Crystal & Space group & Case & Theory & Remark & Result \\
\hline
glassy Y2O3-ZrO2-Nb2O5-TiO2 (molar ratio 34.5:38.8:9.4:17.3) & - & - & ML-r2SCAN+rVV10 & a learned potential made the glass & mass per unit volume 5.15 g/cm3 \\
Y4Ag2SbZn & R-3m & - & ML-r²SCAN & - & shear modulus μ 30.0 GPa \\
Ti2CCl2/single-layer WS2 contact & - & - & ML-r2SCAN+rVV10 & - & work per unit area to rigidly separate the interface 0.30 J m-2 \\
Sr2CaBN3 & P4/mmm & Nd on Ca's site, in the growth that favours it most & ML-r2SCAN with HSE06 band edges & further charges may be stable & midgap formation energy -0.10 eV \\
bilayer HfTiS4 & - & - & ML-r2SCAN+rVV10 & this method failed a lab check & W_sep 0.291 J m-2 \\
Ca4AcAg2BiSe8 & C2 & Tb at the Ca position & ML-HSE06 & further charges may be stable; 4f levels left out & (+/0) CTL above the VBM 1.87 eV \\
ordered YGa0.5Al2.5 & I4/mmm & - & ML-r²SCAN & - & ħω_p 5.62 eV \\
yttrium sulfide (Y3S4) & Cmmm & - & ML-HSE06 & - & estimated energy band gap 0.00 eV \\
In0.1875Al0.75Ga0.0625P/SiGe (90.625% Ge), strained to GaAs (001) & - & - & ML-HSE06 + spin-orbit coupling & this method failed a lab check & conduction band offset ΔE_c (positive if lower in In0.1875Al0.75Ga0.0625P) 0.19 eV \\
intermetallic HoTaCo & Fmmm & - & ML-r²SCAN & - & bulk modulus B_0 121 GPa \\
intermetallic NiMg & Pmmn & (010) slab & ML-r²SCAN & - & E_surf 1.24 J m-2 \\
gallium barium titanium sulfide (GaBa2Ti2S8) & Imm2 & - & ML-r²SCAN & - & bulk modulus B_0 40.7 GPa \\
Ta(Cd) alloy at 650 K & - & - & ML-r²SCAN & - & GB segregation free energy -0.42 eV \\
intermetallic TaNbW & P3m1 & (0001) slab & ML-r²SCAN & - & E_surf 3.01 J m-2 \\
Sc12Nb8C17 & Imm2 & - & ML-PBEsol + spin-orbit coupling & - & electrical resistivity at 300 K 71 μΩ-cm \\
C2/c LuNbO4(110) on Pnnm CaBr2(010) & - & - & ML-r2SCAN+rVV10 & this method failed a lab check & ideal work of separation 0.73 J m-2 \\
amorphous SiO2–HfO2 dielectric stack whose bismuth oxide interlayer contains 10.9×10¹⁴ cations per square centimetre & - & - & ML-r²SCAN & a learned potential made the glass; this method failed a lab check; the HfO2 is largely crystalline & threshold-voltage change (ΔV_TH) -0.719 V \\
cubic CdF2(111) covered by cubic TiW(110) [bcc (110)] & - & - & ML-r2SCAN+rVV10 & this method failed a lab check & ideal work of separation 2.17 J m-2 \\
La(111) on Y2SiO5(001) & - & - & ML-r2SCAN+rVV10 with HSE06 band edges & - & n-type barrier height 1.96 eV \\
La3Cu2Ag & P4/mmm & - & ML-PBEsol & - & bulk modulus B_0 60 GPa \\
Bi3Ga on an amorphous Al2O3 substrate & - & - & ML-r²SCAN & a learned potential made the glass; this method failed a lab check & eWF 4.27 eV \\
BeInGeN3 & Cc & In antisite on the Ge site & ML-DD-RSH-CAM & further charges may be stable & (+/0) CTL above the VBM 0.17 eV \\
intermetallic Ca3Ga2Sn2 & C2/m & - & ML-r²SCAN & - & formation enthalpy -0.63 eV atom⁻¹ \\
lithium triniobate & Cmcm & F at the O position, in the growth that favours it most & ML-r2SCAN with HSE06 band edges & further charges may be stable & midgap formation energy -0.97 eV \\